Estimated by a model fitted to DFT

surrogate HSE06 run on α-alumina, lanthanum-tin pair (La_Al–Sn_Al) finished: pair binding energy for La_Al^{0} + Sn_Al^{+} → (La_Al–Sn_Al)^{+} (positive means attraction) = 0.23 eV
ML-estimated HSE06 run on diamond cubic Si (Fd-3m), interstitial C next to interstitial Fe finished: pair binding energy for C_i^{-} + Fe_i^{0} → (C_i–Fe_i)^{-} (positive means attraction) = 1.47 eV